Estimated by a model fitted to DFT

At the ML-predicted HSE06 level, a complex of an interstitial O atom and the Nb-on-Hf substitution at nearest-neighbour separation in ferroelectric orthorhombic HfO2 shows a binding energy (positive if they attract) (Nb_Hf(-1) + O_i(-2) → Nb_Hf–O_i(-3)) of 0.09 eV. At the ML-HSE06 level, Y substituting for Al and the Sn_Al substitutional defect side by side in 2H-AlN shows a binding energy for all-neutral constituents of 0.18 eV. According to ML-estimated HSE06, F on O's site next to Re on Ga's site in β-Ga2O3 (remark: shallow levels aren't counted) has a +4/+3 level, VBM-referenced of 1.17 eV. At the ML-predicted HSE06 level, the Sn_Al-Y_Al complex in α-Al2O3 (R-3c) shows a complex binding energy with E_F at the valence band's top of -0.29 eV.